Surrogate-model predictions

[ML-r2SCAN+rVV10] TiAl(101)/CaCl2(110) (remark: this method failed a lab check: work of separation): work of separation = 0.58 J/m²
[ML-r2SCAN+rVV10] CoSi(110)/HfN(100): work of separation = 2.35 J/m²
[ML-r2SCAN+rVV10] Ti2GaN(0001)/VN(100): work of separation = 4.39 J/m²
[ML-r2SCAN+rVV10] PtSe2(0001)/SrZn2As2(0001) (remark: this method failed a lab check: work of separation): work of separation = 0.44 J/m²
[ML-r2SCAN+rVV10] Zr5Si3(10-10)/CaTiO3(001) (remark: this method failed a lab check: work of separation): work of separation = 2.31 J/m²
[ML-r2SCAN+rVV10] Zr5Te4(110)/TiGa3(001): work of separation = 1.75 J/m²
[ML-r2SCAN+rVV10] Fm-3m Ni(100) on Fd-3m ScNi2(100): work of separation = 4.7 J/m²
[ML-r2SCAN+rVV10] Ta2C(0001)/Cu2ZnSnS4(100) (remark: this method failed a lab check: work of separation): work of separation = 2.99 J/m²